Predictions of a model fitted to DFT for real and hypothetical materials (not calculations):

formula	symmetry	method	result
Sc6AuZn3	P21/m	ML-r2SCAN, quasi-harmonic to first order	r²SCAN orientation-averaged coefficient of linear thermal expansion at 300 K 12.3 10⁻⁶/K
CaFe₄O₆	Cmcm	ML-r2SCAN+U	average linear thermal expansivity at T = 300 K 10.6 10⁻⁶/K
Y₆TaAl₅GaPd₉	Cmmm	ML-r2SCAN	average linear thermal expansivity at T = 300 K 11.1 10⁻⁶/K
Ga₉Al₇O₂₄	Pm	ML-r2SCAN, quasi-harmonic to first order	r²SCAN orientation-averaged coefficient of linear thermal expansion at 300 K 3.8 10⁻⁶/K
Mn₆Zn₂C	Fm3̄m	ML-r2SCAN, quasi-harmonic to first order	r²SCAN orientation-averaged coefficient of linear thermal expansion at 300 K 12.7 10⁻⁶/K
Sn6Ge7TeSe12	P63mc	ML-r2SCAN+rVV10	average linear thermal expansivity at T = 300 K 13.3 10⁻⁶/K
Th₃ZrCO₁₀	Cm	ML-r2SCAN	average linear thermal expansivity at T = 300 K 6.8 10⁻⁶/K
Mo₆Ir₅Pd₃Pt₂	P3̄m1	ML-r2SCAN, quasi-harmonic to first order	r²SCAN orientation-averaged coefficient of linear thermal expansion at 300 K 7.5 10⁻⁶/K